Estimated by a model fitted to DFT

* Fm-3m Rh2P(110) on P4/mcc TaTe4(110): ML-estimated r²SCAN+rVV10 work of separation per unit area 1.35 J/m^2
* Pa-3 PdSb2(100) on Im-3m Fe(100): ML-estimated r²SCAN+rVV10 work of separation per unit area 2.43 J/m^2
* PbSe(100) [Fm-3m]/CuInTe2(001) [I-42d] interface: ML-estimated r²SCAN+rVV10 work of separation per unit area 0.3 J/m^2
* Fd-3m YNi2(100) on P63/mmc NbSe2(0001): ML-estimated r²SCAN+rVV10 work of separation per unit area 2.15 J/m^2
* Pm-3m NdZn(110) on P-62m TaN(10-11): ML-estimated r²SCAN+rVV10 work of separation per unit area 2.7 J/m^2
* SrTa2O6(001) [Pnma]/La2Zr2O7(110) [Fd-3m] interface: ML-estimated r²SCAN+rVV10 work of separation per unit area 1.39 J/m^2
* Cmcm CaAg(010) on I41md TaP(001): ML-estimated r²SCAN+rVV10 work of separation per unit area 2.25 J/m^2
* NbAs(101) [I4_1md]/CaSO4(100) [Cmcm] interface: ML-estimated r²SCAN+rVV10 (remark: this method failed a lab check: work of separation) work of separation per unit area 0.81 J/m^2
* Ni3S2(01-12) [R32]/ScPd3(110) [Pm-3m] interface: ML-estimated r²SCAN+rVV10 work of separation per unit area 3.43 J/m^2
* LaMg3(100) [Fm-3m]/WO3(001) [P4/nmm] interface: ML-estimated r²SCAN+rVV10 (remark: this method failed a lab check: work of separation) work of separation per unit area 3.32 J/m^2
* P63/mmc NiSb(10-10) on P21/m HfSe3(001): ML-estimated r²SCAN+rVV10 (remark: this method failed a lab check: work of separation) work of separation per unit area 0.35 J/m^2
* Fm-3m Ag(100) on Fm-3m VH2(111): ML-estimated r²SCAN+rVV10 work of separation per unit area 1.64 J/m^2
* TiN(100) [Fm-3m]/HoN(100) [Fm-3m] interface: ML-estimated r²SCAN+rVV10 (remark: this method failed a lab check: work of separation) work of separation per unit area 1.24 J/m^2
* Hf(10-11) [P6_3/mmc]/Mg(0001) [P6_3/mmc] interface: ML-estimated r²SCAN+rVV10 work of separation per unit area 2.32 J/m^2
* C2/m Ni3Sn4(20-1) on Fm-3m Th(110): ML-estimated r²SCAN+rVV10 work of separation per unit area 2.89 J/m^2
* ZrTe(10-10) [P-6m2]/KZnF3(110) [Pm-3m] interface: ML-estimated r²SCAN+rVV10 (remark: this method failed a lab check: work of separation) work of separation per unit area 0.55 J/m^2
* Fd-3m MgCu2(100) on Fm-3m Ca(100): ML-estimated r²SCAN+rVV10 work of separation per unit area 1.87 J/m^2
* ZrSi2(010) [Cmcm]/MgWO4(110) [P2/c] interface: ML-estimated r²SCAN+rVV10 (remark: this method failed a lab check: work of separation) work of separation per unit area 1.76 J/m^2
* Th2N2Te(101) [I4/mmm]/PbTe(111) [Fm-3m] interface: ML-estimated r²SCAN+rVV10 work of separation per unit area 0.8 J/m^2
* Fm-3m Ni(111) on C2/m TiO(201): ML-estimated r²SCAN+rVV10 work of separation per unit area 3.26 J/m^2
* LaTe(100) [Fm-3m]/PrBr3(11-20) [P6_3/m] interface: ML-estimated r²SCAN+rVV10 (remark: this method failed a lab check: work of separation) work of separation per unit area 0.48 J/m^2
* CuAl(001) [C2/m]/MoO3(100) [Pnma] interface: ML-estimated r²SCAN+rVV10 (remark: this method failed a lab check: work of separation) work of separation per unit area 1.8 J/m^2
* HfB2(0001) [P6/mmm]/GaN(0001)A [P6_3mc] interface: ML-estimated r²SCAN+rVV10 (remark: this method failed a lab check: work of separation) work of separation per unit area 4.98 J/m^2
* PtCoO2(0001) [R-3m]/V2C(010) [Pbcn] interface: ML-estimated r²SCAN+rVV10 work of separation per unit area 6.31 J/m^2